Approximate values from a learned model.

When Ba₂La₃In₆ (space group P6̄m2) is calculated with ML-r²SCAN, the ΘD is 179 K.